Machine-learning estimates, not calculations

With ML-estimated DFT-HSE06, we obtain for carbon at an interstitial site adjacent to a chlorine-on-oxygen substitution (Cᵢ–Cl_O) in monoclinic ZrO₂ (remark: shallow levels aren't counted) an ε(2−/3−) − Ev of 5.18 eV.
With ML-estimated DFT-HSE06, we obtain for nitrogen at an interstitial site adjacent to fluorine at an interstitial site (Nᵢ–Fᵢ) in 4H-SiC a binding energy Eb (isolated defects minus complex) for Fᵢ¹⁻ + Nᵢ¹⁺ ⇌ (Fᵢ-Nᵢ)⁰ of 1.81 eV.
With ML-DFT-HSE06, we obtain for sodium at an interstitial site adjacent to a phosphorus-on-oxygen substitution (Naᵢ–P_O) in monoclinic HfO₂ (space group P2₁/c) a binding energy Eb (isolated defects minus complex) for P_O⁵⁺ + Naᵢ¹⁺ ⇌ (P_O-Naᵢ)⁶⁺ of -0.69 eV.